Surrogate-model predictions

I4/mcm Ta5Si3(101) on I4/mcm Ta5Ge3(101) by ML-predicted r2SCAN+rVV10 → ideal work of separation (W_sep) 5.11 J/m²
Im-3m Mo(100) on Pnma LaRhO3(001) by ML-predicted r2SCAN+rVV10 (remark: this method failed a lab check: work of separation) → ideal work of separation (W_sep) 4.41 J/m²
Ba3SnO(111) on Mo2N(100) by ML-predicted r2SCAN+rVV10 → ideal work of separation (W_sep) 1.81 J/m²
NbRu(101) on TaRuSb(110) by ML-predicted r2SCAN+rVV10 (remark: this method failed a lab check: work of separation) → ideal work of separation (W_sep) 4.02 J/m²
interface between Ca(001) and TiO2-terminated SrTiO3(001) by ML-predicted r2SCAN+rVV10 (remark: this method failed a lab check: a work of adhesion's change between two substrates) → separation work 2.65 J/m²
interface between Os(0001) and AlF3(10−10) by ML-predicted r2SCAN+rVV10 (remark: this method failed a lab check: a work of adhesion's change between two substrates) → separation work 0.34 J/m²
Hf3Te2(001) on ScSe(100) by ML-predicted r2SCAN+rVV10 → ideal work of separation (W_sep) 0.71 J/m²
Fm-3m Ir(111) on Imm2 Cu2GeTe3(010) by ML-predicted r2SCAN+rVV10 → ideal work of separation (W_sep) 2.23 J/m²
Sc5Ge3(10-10) on ThNi2(10-10) by ML-predicted r2SCAN+rVV10 → ideal work of separation (W_sep) 3.75 J/m²
NiS(11-20) on Pt2Si(112) by ML-predicted r2SCAN+rVV10 → ideal work of separation (W_sep) 1.67 J/m²
Er(10-10) on LaRh2(100) by ML-predicted r2SCAN+rVV10 → ideal work of separation (W_sep) 3.47 J/m²
TbZn(110) on RbSmO2(10-14) by ML-predicted r2SCAN+rVV10 (remark: this method failed a lab check: work of separation) → ideal work of separation (W_sep) 1.14 J/m²
Mg(0001) on NaF(100) by ML-predicted r2SCAN+rVV10 (remark: this method failed a lab check: work of separation) → ideal work of separation (W_sep) 0.23 J/m²
Ti2AlN(10-10) on monoclinic ZrO2(110) by ML-predicted r2SCAN+rVV10 (remark: this method failed a lab check: work of separation) → ideal work of separation (W_sep) 1.16 J/m²
Fm-3m Ni(111) on Fd-3m LiGa(111) by ML-predicted r2SCAN+rVV10 → ideal work of separation (W_sep) 2.31 J/m²
P-3m1 Mg3Sb2(10-11) on Fm-3m SrS(100) by ML-predicted r2SCAN+rVV10 → ideal work of separation (W_sep) 0.74 J/m²
Zn2SnO4(001) [spinel (100)] on AgAlSe2(101) by ML-predicted r2SCAN+rVV10 → ideal work of separation (W_sep) 0.99 J/m²
Nb2GaC(0001) on CaSO4(001) by ML-predicted r2SCAN+rVV10 (remark: this method failed a lab check: work of separation) → ideal work of separation (W_sep) 0.87 J/m²
TmTl(110) on InGaAs2(100) [zincblende (110)] by ML-predicted r2SCAN+rVV10 (remark: this method failed a lab check: work of separation) → ideal work of separation (W_sep) 1.59 J/m²
PbTe(111) on CaGa2As2(11-20) by ML-predicted r2SCAN+rVV10 → ideal work of separation (W_sep) 0.71 J/m²
Fm-3m LaSe(100) on P-62m TaN(10-10) by ML-predicted r2SCAN+rVV10 → ideal work of separation (W_sep) 2.3 J/m²
Ge(110) on BeS(110) by ML-predicted r2SCAN+rVV10 → ideal work of separation (W_sep) 0.66 J/m²
Al(111) on TiS3(001) by ML-predicted r2SCAN+rVV10 (remark: this method failed a lab check: work of separation) → ideal work of separation (W_sep) 0.82 J/m²
ScSb(100) on Cr(111) by ML-predicted r2SCAN+rVV10 → ideal work of separation (W_sep) 2.06 J/m²